# A fitted model's guesses for materials that may not exist

Compound	Symmetry	System	Method	Remark	Result
Bi3 Rb2 S7 Sb1	P2/c	-	ML-QSGW	-	predicted band gap 2.28 eV
amorphous Si0.69Li0.19Al0.12O1.655	-	-	ML-r2SCAN with HSE06's shift	a learned potential made the glass; this method failed a lab check	predicted Tauc gap 7.01 eV
V3BIn	Cmcm	-	ML-DFT-r2SCAN	-	predicted band gap 0.00 eV
O6 Sn1 Zn4	P3	-	ML-DFT-r2SCAN	-	formation energy -1.63 eV/atom
sodium trifluorozincate	P6_3/mmc	-	ML-DFT-r2SCAN	without LO-TO splitting	highest zone-center phonon frequency 519 cm-1
RuAl(110) bonded to AlN(11−20)	-	-	ML-r2SCAN+rVV10 with HSE06 band edges	-	electron barrier 3.00 eV
HfZn2 on AlN(10-10)	-	-	ML-r2SCAN with HSE06 band edges	this method failed a lab check	electron barrier 2.54 eV
N2 O2 V3(010) slab	Cmmm	-	an ML model of the study of adsorption in HSE06+D4 (starting from r2SCAN's structures)	-	adsorption energy of NH3 by HSE06+D4 -1.04 eV
Cs2 O2 Pt1	I4/mmm	-	ML-r2SCAN+rVV10	-	mean electron effective mass 16.8 m_e
Al1 Cu1 Er1(100) slab	Pnma	-	ML-DFT-r2SCAN	-	work function 2.68 eV
O37 S3 Tl2 Y18	Cc	-	ML-DFT-r2SCAN	-	mean linear thermal expansion at 300 K 8.0 ppm/K
Al0.6875In0.3125As/Ga0.6875In0.3125P grown on InAs0.5625P0.4375(110)	-	-	ML-HSE06 with spin–orbit coupling	this method failed a lab check	electron barrier from the first layer into the second -0.39 eV
amorphous Al0.68Si0.23B0.09O1.615	-	-	ML-r2SCAN+rVV10	a learned potential made the glass	formation energy -3.07 eV/atom
ErAgS2	Pnma	Er on Ag's site	ML-DFT-HSE06	further charges may be stable; 4f levels left out	transition level above valence band (0/-1) 2.71 eV
B1 Mg4 P4 Pd8 Pt1	Cmcm	-	ML-DFT-r2SCAN	-	plasma frequency 3.23 eV
C8H14O8	P-1	(10-1) surface	ML-DFT-r2SCAN	-	ionization energy 6.23 eV
Co3 F4 O8 Se3	Cm	-	ML-DFT-r2SCAN	-	electronic permittivity by r2SCAN 3.34
Cr3Si/CdZnTe2(110) Schottky junction	-	-	ML-DFT-r2SCAN	-	interface energy 2.20 J/m²
amorphous Ge56Si7Te22Se15	-	-	ML-r2SCAN+rVV10	a learned potential made the glass	Young's modulus 42.4 GPa
Li1 O3 Pa1	Fmmm	-	ML-DFT-HSE06	-	electronic permittivity 3.99
Cl6 Cs2 In1 Li1(01-12) slab	R-3m	-	ML-r2SCAN+rVV10	-	ionization energy 6.88 eV
CuZnO(AsO4)	Pnnm	-	ML-DFT-r2SCAN	-	electronic permittivity by r2SCAN 5.15
O4 Os1 Tb1	P2_1/c	-	ML-r2SCAN, quasi-harmonic to first order	-	mean linear thermal expansion at 300 K by r2SCAN 4.3 10⁻⁶/K
ordered Mg0.2Zn0.8Te	I-4m2	Zn on the Te site (ZnTe)	ML-DFT-HSE06	further charges may be stable	transition level above valence band (0/-1) 1.62 eV
B1 Cl2 Cs1 O3 Zn2	R32	Cl on the Zn site (ClZn)	ML-DD-RSH-CAM	further charges may be stable	transition level above valence band (0/-1) 3.76 eV
Cu2 O14 Sr9 Zn4	C2/m	Tl-for-Zn substitution (TlZn), in the growth limit that most favours this defect	ML-r2SCAN with HSE06 band edges	further charges may be stable	formation energy with Fermi level in mid gap 1.22 eV
amorphous Hf85Zr13Al2 oxynitride with 50% N	-	-	ML-r2SCAN+rVV10	a learned potential made the glass	formation energy -2.68 eV/atom
Cu1 O6 Si2 Sr1	C2/c	T = 300 K	ML-r2SCAN+U	-	isotopically pure lattice thermal conductivity 4.7 W/(m K)
plutonium(III) fluoride	P6_3/m	-	ML-r2SCAN and HSE06	-	electronic permittivity 2.75
Pd6 Si1(10-14) slab	R-3m	-	ML-DFT-r2SCAN	-	work function 4.86 eV
Al1 Mg2 N4 V1	I-4	interstitial Sc (Sc(i))	an ML model of the study of a defect (r2SCAN, against HSE06's band edges)	further charges may be stable	defect's formation energy in mid-gap, under the growth that favours it 2.88 eV
amorphous Al–Y–Hf–O (22.7 at.% Al, 8.5 at.% Y, 7.3 at.% Hf and 61.5 at.% O)	-	-	ML-r2SCAN+rVV10	a learned potential made the glass	Young's modulus 138 GPa